None of the values below was calculated or measured; each is a machine-learned estimate of what the named method would yield. Some random noise has been added.

The ML-predicted r2SCAN segregation energy for the Na_i defect at the Si (110) face beneath a layer of Hf (hcp) (remark: an idealized interface) is -1.20 eV.
Here the best-site segregation energy for the Sc2Pt/Si (110) interface with antimony on a host lattice site (remark: an idealized interface) is given by ML-predicted r2SCAN as about -1.5 eV.
For the segregation energy (final minus initial energy as the dopant leaves the semiconductor interior for the best interface site) of an interstitial chromium atom at the interface of Si (110) with an overlayer of ErSb (rock salt) (remark: an idealized interface), ML-predicted r2SCAN yields about -1.41 eV.
The interfacial segregation energy obtained with ML-predicted r2SCAN for one aluminum atom in an interstitial position placed at the Gd3Si5 (AlB2 type with ordered vacancies)-on-Ge (110) interface (remark: an idealized interface) is -2.3 eV.
Entry for interstitial cobalt at the interface of VRh (relaxed from COD 1523175) on Ge (100) (remark: an idealized interface): ML-predicted r2SCAN segregation energy (energy change on moving the dopant from inside the semiconductor to its most stable interface site) = -1.43 eV.
Evaluating the segregation energy (dopant energy at the best interface site minus that inside the semiconductor) for silver at an interstitial site at the interface that Si (100) forms with Cr3Si (remark: an idealized interface) with ML-predicted r2SCAN gives -2.0 eV.
Property: interface segregation energy; system: a substitutional beryllium atom at the interface between ZrSi and Ge (100) (remark: an idealized interface); ML-predicted r2SCAN value: -0.8 eV.
If ML-predicted r2SCAN is used for substitutional zinc on the Ge site at the interface of Ge (110) with an overlayer of Mo3Ge (remark: an idealized interface), the resulting bulk-to-interface transfer energy (dopant energy at the best interface site minus that in the semiconductor) is about -0.68 eV.
The ML-predicted r2SCAN value of the interface segregation energy for antimony occupying one Ge site at the buried interface of Ir-covered Ge (100) (remark: an idealized interface) is about -1.9 eV.
For one antimony atom in place of a host Si atom at the a-ZrO1.71N0.19/SiGe3 (001) interface (remark: an idealized interface; a learned potential made the glass), the ML-predicted r2SCAN segregation energy (final minus initial energy as the dopant leaves the semiconductor interior for the best interface site) is -0.7 eV.
